Estimated by a model fitted to DFT

| formula | method | remark | work per unit area to separate the interface into two free surfaces [J m⁻²] |
|---|---|---|---|
| CrB-type NiB(010)/cubic SrS(100) junction | ML-r2SCAN+rVV10 | this method failed a lab check: work of separation | 1.01 |
| cubic HfB12(100)/monoclinic Pd7Se2(10-1) junction | ML-r2SCAN+rVV10 | - | 3.68 |